Estimates, from a fitted model

# ML-estimated enthalpy of formation [eV/atom]; ML-estimated incompressibility [GPa]; ML-estimated characteristic Debye temperature [K]
Ni6B, -0.15 220 450
TbBa5, 0.02 11 110
Zn2Ge (Fm-3m), -0.04 72 310
Zr4Cl4Si7, -1.09 77 440
AgSiNO, -1.31 100 400
Cd2O, -0.73 71 200
K3Al3Mo2O12, -2.63 43 360
KAg3S2, -0.50 41 190
Ni0.75Zn0.25O, -1.38 190 550
SiAg2, 0.08 100 260
RbAuO4, -0.65 25 180
ErRe2, -0.24 220 250
Fe4N5 (C2/m), -0.07 160 500
HfNb2, -0.05 140 190
EuNi, -0.21 43 180
K2SiCl6, -1.83 14 200
Cd3N2, 0.25 110 280
Zn3Mo3H12PtO20, -1.40 40 320
SrNi2, -0.09 80 250
C6F0.04Cl5.96, -0.11 10 210
Ti2AlCu, -0.31 120 460
Ce2W, 0.06 53 160
Yb2LiF7, -4.02 76 360
Zr3N9O22, -0.97 21 290
InAg3S3, -0.36 45 160
NbAl1.4Cu0.6, -0.43 160 500
Ba3P2O7, -3.19 66 330
Cs2KLuCl6, -2.51 20 170
Cd0.96Mg0.04O2H0.24, -0.93 90 300
Er4Au2O9, -2.76 150 340
Al3Ir (P4_2/mnm), -0.70 150 400
KCdBr3, -1.48 20 150